Machine-learning estimates, not calculations

Formula & Functional & Remark & Work of separation W$_{sep}$ [J m⁻²] \\
\hline
Ba(110)–BaO(001) (rock salt type) interface & ML-r²SCAN+rVV10 & this method failed a lab check: a work of adhesion's change between two substrates & 0.55 \\
Pm-3m HfIr3(111) on Pm-3m LaZn(110) & ML-r²SCAN+rVV10 & - & 3.51 \\
Cmcm ScGe(001) on Pm-3m TiRe(100) & ML-r²SCAN+rVV10 & - & 3.79 \\
P63/mmc Hf(10-10) on P6/mmm CoSn(20-21) & ML-r²SCAN+rVV10 & - & 3.64 \\
tetragonal TiGa$_{3}$(112)/cubic Laves phase YPt$_{2}$(110) stack & ML-r²SCAN+rVV10 & - & 3.03 \\
NaCl-type NdTe(100)/cubic LaSn$_{3}$(100) stack & ML-r²SCAN+rVV10 & - & 1.18 \\
Zn(0001)–WO$_{2}$(100) (tugarinovite type) interface & ML-r²SCAN+rVV10 & this method has passed no lab check, and failed one on pairs that react & 0.79 \\
cubic TaN(100)/orthorhombic P(010) stack & ML-r²SCAN+rVV10 & this method failed a lab check: work of separation & 1.36 \\
body-centered cubic Ra(110)/H-phase Ti$_{2}$AlN(0001) stack & ML-r²SCAN+rVV10 & - & 1.57 \\
bct In(101)/tetragonal Bi$_{2}$O$_{2}$Te(101) stack & ML-r²SCAN+rVV10 & this method failed a lab check: work of separation & 0.63 \\
Im-3m Na(110) on R-3m CuAlO2(01-12) & ML-r²SCAN+rVV10 & this method failed a lab check: work of separation & 0.7 \\
R-3 Ba2BiSbO6(01-12) on Pna21 ZnCl2(010) & ML-r²SCAN+rVV10 & - & 1.37 \\
bcc Cr(111)/cubic LaPd$_{3}$(100) stack & ML-r²SCAN+rVV10 & - & 3.95 \\
hexagonal Ru(10-11)/orthorhombic Ni$_{2}$Si(001) stack & ML-r²SCAN+rVV10 & - & 4.45 \\
tetragonal Pt$_{3}$Ge(101)/CaF2-type NiSi$_{2}$(111) stack & ML-r²SCAN+rVV10 & - & 3.19 \\
orthorhombic ZrGe$_{2}$(021)/tetragonal CuGaSe$_{2}$(110) stack & ML-r²SCAN+rVV10 & this method failed a lab check: work of separation & 0.98 \\
trigonal Pd$_{3}$P$_{2}$S$_{8}$(0001)/hexagonal Sc$_{2}$O$_{2}$S(0001) stack & ML-r²SCAN+rVV10 & - & 0.16 \\
rhombohedral Ni$_{3}$S$_{2}$(21-31)/tetragonal YSi$_{2}$(103) stack & ML-r²SCAN+rVV10 & - & 1.32 \\
L21 Co$_{2}$MnGe(100)/orthorhombic PdSe$_{2}$(001) stack & ML-r²SCAN+rVV10 & this method failed a lab check: work of separation & 2.25 \\
tetragonal WSi$_{2}$(110)/cubic ScAl$_{3}$(110) stack & ML-r²SCAN+rVV10 & - & 3 \\
WC-type ZrTe(10-10)/double perovskite Ca$_{3}$WO$_{6}$(010) stack & ML-r²SCAN+rVV10 & this method failed a lab check: work of separation & 0.34 \\
α-Al(111)/anti-ThCr2Si2-type Gd$_{2}$BiO$_{2}$(001) stack & ML-r²SCAN+rVV10 & - & 2.01 \\
hexagonal Co(10-10)/orthorhombic BaPd(010) stack & ML-r²SCAN+rVV10 & - & 1.66 \\
hexagonal Hf$_{5}$Si$_{3}$(0001)/hexagonal La(0001) stack & ML-r²SCAN+rVV10 & - & 2.74 \\